At the ML-r2SCAN level, the (01-12) rhombohedral ScRhO3 surface (R-3) shows an estimated gap at face of 1.0 eV.
At the ML-r2SCAN+rVV10 with HSE06 band edges level, tetragonal tristrontium silicate (101) deposited on cubic indium arsenide (110) shows a conduction offset (film less substrate) of 3.2 eV.
At the ML-r2SCAN+rVV10 level, monoclinic vanadium tetrasulfide (11-1) on top of trigonal tin disulfide (0001) shows an interface dipole of -0.2 eV.
At the ML-r2SCAN level, cubic Ni21Sn2Si6 (Fm-3m) shows a resistivity times mean free path of 17 ×10⁻¹⁶ Ω m².